Output of a DFT surrogate for materials that may not exist.

Calculations on trigonal Cs3 F9 Pb1 Zn2 (P-3m1) with ML-r2SCAN yield an energy difference between the first and second conduction bands of 1.1 eV.